Estimates, from a fitted model

Columns: ML-estimated static dielectric constant ε(0); ML-estimated Debye temperature θ_D [kelvins]; ML-estimated total thermal conductivity [W/(cm K)]; ML-estimated ΔH_f [eV per atom]; ML-estimated E_g [electron volts]
CaSr2Ge2O7, 10 395 0.0199 -2.8 5.23
CuMnCe2O6, 23 400 0.0297 -2.8 1.22
Na2TeSeO6, 8 331 0.0155 -1.5 4.00
Ir3Co2O8, 12 379 0.121 -1.0 1.03
Mo3ZnMgS8, 12 362 0.0338 -1.0 1.17
Ca5Sb4O15, 16 556 0.0288 -2.5 4.57
HgAlHfAsO7, 11 353 0.0233 -2.4 4.14
Na0.92K0.08F, 5.3 466 0.079 -3.0 10.76
FeNdSe3, 22 233 0.0115 -1.3 0.59
Ce0.8Eu0.2O1.925, 23 426 0.060 -3.7 2.99
CeTa5O14 (P1), 46 359 0.0253 -3.2 3.73
V2Nb2Sr5O15, 17 402 0.0131 -3.1 3.26
praseodymium borate (PrBO3), 14 465 0.0266 -3.4 5.76
Ca2ZnTcWO8, 20 383 0.0140 -2.5 2.03
Fe2Co3S6O18, 7.3 397 0.0244 -1.4 3.41
PbZnKF7, 7.2 256 0.0155 -2.4 4.59